Surrogate-model predictions

Calculations on La on the Zn sublattice with an interstitial H atom as its nearest neighbour in wurtzite ZnO (space group P63mc) with estimated HSE06 yield a complex binding energy with E_F at mid-gap of -0.37 eV.
Calculations on a complex of a vanadium atom occupying a Si lattice site and a Pd atom occupying a Si lattice site in 4H-SiC with ML-predicted DFT-HSE06 yield a binding energy of the complex (> 0 is attractive) for Fermi level at the valence band maximum of -0.05 eV.
With ML-HSE06, we obtain for Ba on the Zr sublattice and a single Nb atom replacing Zr side by side in monoclinic ZrO2 a E_B (neutral) of 2.58 eV.
Calculations on mobile interstitial In carrying total charge +1 in CaF2 (fluorite-type) with estimated r2SCAN yield a migration energy of 1.27 eV.
With ML-predicted HSE06, we obtain for Cr on interstitial sites [0] in silicon a rate-limiting migration barrier of 1.02 eV.
With ML-estimated HSE06, we obtain for the 1NN complex of one N atom in place of a host S atom with Ge at a site normally held by Zn in zinc-blende ZnS a fixed-charge binding energy for Ge_Zn(+2) + N_S(-1) → Ge_Zn–N_S(+1) of 1.68 eV.
Calculations on a complex of Ba at an Al site and substitutional Be on the Al sublattice in wurtzite AlN (space group P63mc) with estimated HSE06 (remark: shallow levels aren't counted) yield a transition level above valence band (+1/0) of 0.9 eV.
Calculations on Ag on In's site next to Mo on In's site in bixbyite In2O3 (space group Ia-3) with surrogate HSE06 (remark: shallow levels aren't counted) yield a location of ε(+2/+1) above the valence band edge of 0.46 eV.
With ML-predicted HSE06, we obtain for Re on Ga's site next to Zr on Ga's site in wurtzite GaN (space group P63mc) (remark: shallow levels aren't counted) a charge transition level (+4/+3) below the conduction band minimum of 3.06 eV.
With ML-predicted HSE06, we obtain for a missing As atom next to a Li_i interstitial in zinc-blende GaAs an equilibrium binding energy at the valence band's top of 0.11 eV.
With surrogate r2SCAN, we obtain for Mo migration by the interstitial mechanism in SnO2 (space group P42/mnm) (rutile, charge +4) a migration barrier of 1.42 eV.
Calculations on Y at a Si site beside a P_Si substitution in Si2N2O (space group Cmc21) with ML-HSE06 yield a binding energy when E_F lies at the conduction band's bottom of -1.07 eV.
With surrogate HSE06, we obtain for a complex of Ge at a site normally held by Be and the Ti-on-Be substitution at nearest-neighbour separation in alpha-BeO a binding energy (positive if they attract) (Ge_Be(+2) + Ti_Be(+2) → Ge_Be–Ti_Be(+4)) of -2.8 eV.
With ML-predicted HSE06, we obtain for a complex of Bi at a site normally held by Ge and an extra O atom between lattice sites at nearest-neighbour separation in α-Ge a binding energy (positive if they attract) (Fermi level at mid-gap) of 0.01 eV.
With ML-estimated HSE06, we obtain for a single Li interstitial in the first coordination shell of the Na_Ga substitutional defect in monoclinic Ga2O3 a neutral-state association energy of 3.94 eV.
Calculations on the nearest-neighbour pair of substitutional La on the Si site and Mn at an interstitial site in beta-Si3N4 (space group P63/m) with ML-predicted HSE06 yield a neutral-state association energy of 3.07 eV.
Calculations on S on the Si site paired with a Si vacancy in CoSi2 (space group Fm-3m) (fluorite-type) with surrogate r2SCAN yield a migration enthalpy of 1.99 eV.
Calculations on a single P vacancy directly beside the In-on-Ga substitution in zinc-blende GaP with estimated HSE06 yield a binding energy (Fermi level at the conduction band's bottom) of 0.65 eV.
With ML-predicted r2SCAN, we obtain for C-site S with an adjacent C vacancy in charge state -1 in diamond a long-range migration barrier of 7.36 eV.
With surrogate r2SCAN, we obtain for Fe in interstitial configuration carrying total charge +1 in Y3Al5O12 (garnet) a rate-limiting migration barrier of 0.52 eV.
With ML-HSE06, we obtain for a nearest-neighbor pair of Ti at an Al site and substitutional C on the O sublattice in rhombohedral LaAlO3 (remark: shallow levels aren't counted) an energy of the +1/0 transition above the valence band top of 2.65 eV.
Calculations on Ga on interstitial sites carrying total charge +3 in WS2 (bulk 2H) with ML-estimated HSE06 yield a rate-limiting migration barrier of 1.31 eV.
Calculations on Pd migration by the interstitial mechanism in WSe2 (space group P63/mmc) (bulk 2H, charge 0) with ML-estimated r2SCAN yield a rate-limiting migration barrier of 1.03 eV.
Calculations on In occupying one Y site and Si at a site normally held by Y side by side in bixbyite Y2O3 with estimated HSE06 (remark: shallow levels aren't counted) yield a ε(+2/+1) above the valence band maximum of 0.72 eV.